Estimates for ideal, clean interfaces

Compound	Method	Remark	Work of separation per unit area [J m⁻²]
scheelite ZrGeO4(001) on top of cubic ScN(100)	ML-predicted r2SCAN+rVV10	-	1.4
C2/c Ta2O5(100) on Cmc21 Mg2PN3(100)	ML-predicted r2SCAN+rVV10	-	2.4
orthorhombic AlInN2(110) [wurtzite (10-10)] on top of tetragonal Bi2O2Se(112)	ML-predicted r2SCAN+rVV10	-	1.8
hexagonal V2AlC(0001) on top of α-BaCu2Se2(001)	ML-predicted r2SCAN+rVV10	this method failed a lab check: work of separation	3.2
P-6m2 MoC(10-10) on F-43m InP(111)A	ML-predicted r2SCAN+rVV10	this method failed a lab check: work of separation	1.9
tetragonal Pd4S(100) on top of cubic MgPd(110)	ML-predicted r2SCAN+rVV10	-	3.2
cubic YPd3(110) on top of cubic VH2(110)	ML-predicted r2SCAN+rVV10	-	3.1
cubic SrTl(100) on top of orthorhombic SrHfO3(010)	ML-predicted r2SCAN+rVV10	this method failed a lab check: work of separation	1.8